These notes report only estimates from a machine-learned model of what the named methods would give, not calculations or measurements. Some random noise has been added.

If estimated HSE06 is used for a pair of adjacent defects in SiGe comprising In occupying one Si site and a single W atom replacing Ge, the resulting binding energy (cost of moving the two defects far apart, all species neutral) is 1.07 eV.
The predicted interstitial-to-cluster binding energy for a cluster of one Sb substituted next to a vacancy in Si after capturing one Li atom in an interstitial position (remark: all defects neutral), using estimated HSE06, is about 1.39 eV.
Question: For the F_i defect held at a vacant site bordered by three Al in substitutional positions in Si (remark: all defects neutral), what is the interstitial trapping energy in estimated HSE06? Answer: 3.7 eV.
Evaluating the total binding energy (fully separated minus clustered, neutral charge states throughout) for a vacancy with one Te and two Se on neighbouring lattice sites in Ge with estimated HSE06 gives about 6.50 eV.
If estimated HSE06 is used for a dopant-vacancy complex of composition SeSbV in silicon (remark: all defects neutral), the resulting cumulative binding energy is 4.29 eV.
